Task: estimate the ML-r2SCAN+rVV10 result for monolayer MoSi2N4 on Ta2Se.
Answer: unrelaxed W_sep 0.34 J m⁻²

Q: What does ML-r²SCAN give for amorphous BCNH (atomic ratio B:C:N:H = 23:22:42:13, ρ = 2.798 g/cm³) (remark: a learned potential made the glass)?
A: The DC dielectric constant is 7.36.

Task: estimate the ML-r2SCAN+rVV10 result for amorphous Si0.46Sn0.43Bi0.11Ox (remark: a learned potential made the glass).
Answer: Young's modulus of elasticity 76 GPa

Task: estimate the ML-r2SCAN+rVV10 result for amorphous gallium indium zinc oxide (In/(Ga+In+Zn) = 0.32, Zn/(Ga+In+Zn) = 0.17) (remark: a learned potential made the glass).
Answer: material density 5.87 g/cc

Task: estimate the ML-r2SCAN+rVV10 result for triclinic LaHfO2(AsO4) (P-1).
Answer: hole effective mass 4.4 m0

Task: estimate the ML-r2SCAN with HSE06 band edges result for ZrPt3/CdSe(0001) (remark: this method failed a lab check).
Answer: Ec − EF at the interface -0.25 eV

Task: estimate the ML-r2SCAN+U and HSE06 result for triclinic In4CuNi3Ag4F24 (P-1).
Answer: static k value 6.7

Q: What does ML-HSE06 give for amorphous Ti47Sb29Sc24 oxide (remark: a learned potential made the glass)?
A: The estimated electronic gap counting tail states is 4.07 eV.

Task: estimate the ML-r²SCAN result for rhombohedral CsBa2Sr2Ca2H5S4 (R-3m) (temperature: 300).
Answer: mean κ_lat at 300 K with no phonon–isotope scattering (r2SCAN phonon BTE) 3.19 W/m·K

Task: estimate the ML-r2SCAN+U result for orthorhombic LaCdB3O7 (Cmme).
Answer: hole effective mass 2.63 m0

Task: estimate the ML-HSE06 result for amorphous Se72V28 oxide (remark: a learned potential made the glass).
Answer: estimated electronic gap counting tail states 3.78 eV

Task: estimate the ML-r²SCAN result for a cubic Co2MoAl(110) slab (Fm-3m).
Answer: r²SCAN ΔE_ads(F) -1.36 eV

Q: What does ML-r²SCAN give for orthorhombic Ti3SiGe3Ru5 (Pbam)?
A: The ΔHf is -0.68 eV/atom.

Q: What does ML-r²SCAN give for C49-TiSi2/AlN(10-10)?
A: The specific interface energy γi is 2.07 J m⁻².

Q: What does ML-HSE06 give for K2ReN3 (P63mc)?
A: The estimated energy band gap is 2.71 eV.

Task: estimate the ML-r²SCAN result for a neutral Ti vacancy in Sc4Ti3N7 (R-3) (Ti-rich).
Answer: E_form 4.14 eV

Q: What does ML-r²SCAN give for tetragonal Cd4BeTe5 (I-4)?
A: The hole effective mass is 0.60 m0.

Task: estimate the ML-r2SCAN+U result for Sr3Cr2ZrO9 (C2).
Answer: shear elastic modulus 106 GPa

Task: estimate the ML-HSE06+SOC result for the Al0.9375Ga0.0625As0.5625P0.4375/Ge heterojunction grown on Si0.5Ge0.5(001) (remark: this method failed a lab check).
Answer: VBO (Al0.9375Ga0.0625As0.5625P0.4375 relative to Ge) -1.42 eV

Q: What does ML-r²SCAN give for In5GaS7 (P21/m)?
A: The estimated energy band gap is 0.79 eV.

Task: estimate the ML-r2SCAN+rVV10 result for tetragonal Sr5Sb3F (I4/mcm).
Answer: shear elastic modulus 25.1 GPa

Task: estimate the ML-r2SCAN+rVV10 result for amorphous Sn55In18Zn15Ga12 oxide (remark: a learned potential made the glass).
Answer: material density 6.43 g/cc

Q: What does ML-PBEsol give for orthorhombic PrMg2 (Imma)?
A: The intrinsic resistivity at 300 K is 64 micro-ohm cm.

Task: estimate the ML-r2SCAN+rVV10 with HSE06 band edges result for the ilmenite-type CaSnO3(01-12)/YTaO4(010) heterointerface.
Answer: VBO (CaSnO3 relative to YTaO4) 0.23 eV

Q: What does ML-r2SCAN+rVV10 give for tetragonal AgMg2SnSe4 (I-42m)?
A: The ħω_p is 1.58 eV.

Task: estimate the ML-r2SCAN with HSE06 band edges result for TiSe on β-Ga2O3(001) (remark: this method failed a lab check).
Answer: Ec − EF at the interface -0.10 eV

Task: estimate the ML-HSE06 result for tetragonal MnO2 (I4/m).
Answer: high-frequency relative permittivity 6.08

Task: estimate the ML-r2SCAN+rVV10 result for a Ca2Si(001)/Cs2S3(010) junction (remark: this method failed a lab check).
Answer: interface separation energy 0.85 J m⁻²

Q: What does ML-r²SCAN give for orthorhombic Ti2Tc3Ge4O18 (Pbcn)?
A: The shear elastic modulus is 112 GPa.

Q: What does ML-r²SCAN give for orthorhombic Sc20Tl2Ga3Se15 (Pmm2)?
A: The estimated energy band gap is 0.00 eV.

Task: estimate the ML-r²SCAN result for the (Be_P + P_Be) defect complex in monoclinic BeP2 (C2/c) (charge: 0).
Answer: E_f (close antisite pair) 2.91 eV

Task: estimate the ML-r2SCAN with HSE06 band edges result for TaPd3/InGaP2(110) (remark: this method failed a lab check).
Answer: Ec − EF at the interface 0.82 eV